Rough figures, taken from calculations and perturbed at random.

This section concerns In migration by the vacancy mechanism in Si (Fd-3m, diamond-cubic, on Si's site, paired with a vacancy of Si, charge 0, unpaired electrons: 1), whose migration barrier (in all three dimensions) in approximate DFT-HSE06 is about 3.17 eV.
Here the energy relative to the main interface site (in place of Si, in the sixth atomic layer of Si) for Te in place of Ge or Si at the interface of Ge on Si(001) (1.69×10¹⁴ per cm²) is given by approximate DFT-r2SCAN as about -0.03 eV.
Applied to I41/amd HfSiO4 (100) contacted by Cmcm Nb2B3 (010) (remark: this method failed a lab check: a barrier's change between two metals on one substrate), approximate r2SCAN+rVV10 with HSE06 band edges gives the hole barrier as about 5.25 eV.
With exchange and correlation described by approximate r2SCAN+rVV10, the unrelaxed work of separation for the AuIn2 (111)–ML ZrSe2 interface is 0.9 J/m².
The approximate r2SCAN+rVV10 data give the work of separation for F-43m CdSe(100) on P4/nmm NdSF(001) as about 0.43 J/m².
Entry for B_Si at the a-Ti0.50Si0.50/Si contact (plane 3, site 3, 4 Si neighbours, sample 7): approximate HSE06 (Ansatz, unrelaxed) segregation energy from the bulk = about -0.78 eV.
The approximate DFT-HSE06 data give the metastable transition level above valence band (+1/0) for Al at the Zn position complexed with a S vacancy in sphalerite (zinc sulfide) as 2.5 eV.
Within the approximate r2SCAN (VASP, relaxed) approximation, the segregation energy from the bulk for Se-doped a-Ti0.50Si0.50/Si contact sample 23 (dopant on Si site 4, layer 2, coordination: 2 Ti + 3 Si) takes the value about -1.8 eV.
Entry for Imma BaAg2(121) on Fm-3m PbSe(100) (remark: this method failed a lab check: a barrier's change between two metals on one substrate): approximate r2SCAN+rVV10 with HSE06 band edges hole barrier = about 1.3 eV.
Going by approximate DFT-r2SCAN, the upper bound on the migration barrier (within the (1 0 0) plane) for Zn migration by the interstitial mechanism in Al2O3 (C2/m, θ-phase, charge 0) should be about 2.31 eV.
Within approximate DFT-HSE06, the transition level above valence band (+7/+5) for N on O's site in hexagonal La2O3 (P-3m1) (remark: the host may rearrange around N_O(+7); N_O(+7) may not be converged; the host may rearrange around N_O(+5); N_O(+5) may not be converged) comes to 0.30 eV.
For SnSe2 on BiTeI (remark: this method failed a lab check: barrier for holes), the hole barrier from the lower sheet into the upper at the approximate r2SCAN+rVV10 with HSE06 band edges level of theory is -0.15 eV.
Method: approximate DFT-HSE06; property: migration barrier (in all three dimensions); structure: As interstitial migration in cubic cadmium telluride (F-43m, zinc-blende, charge state -1); value: about 0.68 eV.
The approximate DFT-r2SCAN value of the unrelaxed work of separation for the crystalline Ta3HfN4/a-Al2O3 interface, with 7 O/nm² at the interface (remark: a learned potential made the glass) is about 4.36 J/m².
For In_Ge or In_Si at the Si0.5Ge0.5/Si(110) interface (2D concentration of 1.19×10¹⁴ atoms per cm²) (remark: the alloy is an ordered stand-in), the segregation energy (from the interior of Si) expected from approximate DFT-HSE06 is -0.26 eV.
